ML-r2SCAN predicts that C15H13NO (Cc) has a high-frequency dielectric constant of 3.02.
ML-HSE06 gives K2UTiW4O18 (C2/c) a high-frequency dielectric constant of 3.74.
ML-r2SCAN gives NaRhO2 (R-3m) a high-frequency dielectric constant of 5.89.
ML-HSE06, on the structure from r2SCAN+U gives Ba2Ge5O13 (I4mm) a high-frequency dielectric constant of 3.31.
ML-r2SCAN+U and HSE06 gives ZnNiCoF6 (P32) a high-frequency dielectric constant of 2.42.
ML-HSE06 predicts that Cs2K2SeSF12 (Cm) has a high-frequency dielectric constant of 2.09.
ML-r2SCAN predicts that Rb2TeO3 (rubidium tellurite) (C2/m) has a clamped-ion permittivity ε_∞ computed with the r2SCAN functional of 2.69.
ML-HSE06 gives BeZn3Sn4Se8 (Pmc21) a high-frequency dielectric constant of 9.2.
ML-HSE06 predicts that Rb2MgZnP2 (Ibam) has a high-frequency dielectric constant of 6.01.
ML-HSE06 predicts that Na3OBr (trisodium oxybromide) (Pm-3m) has a high-frequency dielectric constant of 2.84.
ML-r2SCANh predicts that YLuO3 (Pnma) has a high-frequency dielectric constant of 3.93.
ML-HSE06 predicts that AgTa(VO4)2 (C2/m) has a high-frequency dielectric constant of 3.97.
ML-r2SCAN and r2SCAN+rVV10 gives SbSF (Pnma) a high-frequency dielectric constant of 6.81.
ML-r2SCAN gives LiLaF4 (I41/a) a high-frequency dielectric constant of 2.36.
ML-r2SCAN predicts that GeSn9O20 (P2/m) has a clamped-ion permittivity ε_∞ computed with the r2SCAN functional of 4.15.
ML-r2SCAN predicts that RaFeIO6 (P312) has a high-frequency dielectric constant of 3.77.
ML-r2SCAN gives Ca4N2S (Cmcm) a high-frequency dielectric constant of 5.64.
ML-r2SCAN predicts that SrSi2B2O8 (Pnma) has a high-frequency dielectric constant of 2.68.
ML-r2SCAN gives OsC4O4 (P4/mnc) a clamped-ion permittivity ε_∞ computed with the r2SCAN functional of 3.64.
ML-r2SCAN gives CdY3SiP5 (P21) a clamped-ion permittivity ε_∞ computed with the r2SCAN functional of 12.0.
ML-HSE06 predicts that CsMgPdF5 (Imma) has a high-frequency dielectric constant of 2.35.
ML-HSE06, on the structure from r2SCAN+U predicts that NiSb2O4 (P42/mbc) has a high-frequency dielectric constant of 4.44.
ML-B3LYP gives YAgO2 (R-3m) a high-frequency dielectric constant of 4.09.
ML-r2SCAN predicts that As4O7Te (P-1) has a clamped-ion permittivity ε_∞ computed with the r2SCAN functional of 3.90.